Estimates, from a fitted model

For each compound: ML-estimated heat of formation [eV/at.]; ML-estimated Young's modulus [gigapascals]; ML-estimated heat conductivity [W/(cm K)]
Sr₄ZrAs₄: -1.28, 62, 0.014
Fm3̄m In₇Si: -0.01, 19.6, 0.45
FeBi(SO₃)₃: -1.41, 57, 0.017
P321 Sr₅Sn₂Se₉: -1.59, 44.9, 0.0076
Eu₁₃Ge₄: -0.52, 36.2, 0.011
Fe₄Cl: -0.24, 101, 0.14
Y₃TcO₈: -3.12, 169, 0.027
BaWF₆: -3.25, 57, 0.017
LiNi: -0.05, 90, 1.0
Cmcm KAlBr4: -1.67, 12.5, 0.0061
P4₂/mnm La₃Hg₂: -0.46, 44.6, 0.073
Mn₂V₂MoO₉: -2.26, 87, 0.020
Sr₇F₁₂Cl₂: -4.04, 80, 0.027
P2₁/c SrBr₂(H₂S)₂: -0.95, 22.4, 0.009
P6₃/mcm Mg₅Pb₃: -0.14, 47.5, 0.059
YAu2: -0.81, 123, 0.55
Cs3Sb1.8Bi0.2Cl9: -1.59, 18.5, 0.0035
MgAs: -0.59, 76, 0.023
MgNiO₂: -2.17, 268, 0.22
TbH₂Cl: -1.30, 67, 0.040
Cu₀.₀₈Ga₀.₉₂Sb: -0.18, 74, 0.062
Cu₃Si₂: -0.07, 153, 0.57
Rh₂Se₃: -0.46, 141, 0.040
CrSr5O8: -2.87, 111, 0.020
FeSe₂O₆: -1.09, 52, 0.032
GaTi: -0.48, 192, 0.30
In₁.₉₄Zn₀.₀₆O₃: -1.90, 168, 0.09
MgSn₀.₉₂Ti₀.₀₈O₃: -2.48, 240, 0.077
AgGa5Te8: -0.42, 47.4, 0.015
La3Fe5O12: -2.56, 155, 0.043
Na₃SmZnCl₈: -2.13, 27.4, 0.0061
Pnma Tb₃O₄: -3.84, 171, 0.042